Surrogate-model predictions

wurtzite BeO (P63mc), complex of the C interstitial and substitutional La on the Be site at nearest-neighbour separation / ML-predicted HSE06 (remark: shallow levels aren't counted) / position of the -1/-3 level above the VBM 8.88 eV
monoclinic HfO2 (P21/c), S on the O sublattice paired with C at a site normally held by Hf at nearest-neighbour distance / ML-HSE06 / binding energy (positive if they attract) (C_Hf(-2) + S_O(0) → C_Hf–S_O(-2)) 2.27 eV
Sc2O3 (Ia-3), As migration by the vacancy mechanism, bixbyite, on O's site, paired with a vacancy of O, charge +3 / ML-estimated r2SCAN / rate-limiting migration barrier 2.2 eV
orthorhombic Si2N2O, one H atom in an interstitial position and the Cu interstitial side by side / estimated HSE06 / complex binding energy, Cu_i(+1) + H_i(-1) → Cu_i–H_i(0) 1.81 eV
diamond cubic Si (Fd-3m), vanadium (V, which isn't a vacancy) on Si's site next to interstitial Na / ML-predicted DFT-HSE06 / pair binding energy (vanadium_Si⁰ + Na_i⁺¹ ⇌ (vanadium_Si–Na_i)⁺¹, isolated defects minus complex) 0.27 eV
HfZrO4 (Pc), Zn in place of one Hf atom next to a Co interstitial, an ordered alloy / ML-estimated HSE06 / energy gain upon Zn_Hf(0) + Co_i(+4) → Zn_Hf–Co_i(+4) 1.29 eV
m-ZrO2, one C atom in place of a host O atom immediately neighbouring O at an interstitial site / estimated HSE06 (remark: shallow levels aren't counted) / transition level below conduction band (+4/+2) 2.61 eV
wurtzite GaN (P63mc), nearest-neighbor pair of a Be_i interstitial and chlorine substituting for nitrogen / ML-estimated HSE06 / fixed-charge binding energy (q = +4) -1.74 eV